# Estimates from a network trained on simulations for known or invented materials (not first-principles results)

CuZnV4O12 (C2/c) was studied in ML-r²SCAN, where its predicted ∂Eg/∂(ln V) equals 1.07 eV.
Within ML-r²SCAN, Sc5RhPd4 (P4/mmm) is found to have a bulk/shear modulus ratio of 3.22.
NH4Te2 (I-42m) was studied in ML-r²SCAN+rVV10, where its plasma frequency along the direction where it is highest equals 4.40 eV.
Within ML-r²SCAN, a neutral mercury-site vacancy (V_{Hg}) in Pb3HgRu4O14 (R-3m) (μ_Hg at the Hg-rich limit) is found to have a change in total magnetization of 0.01 μB.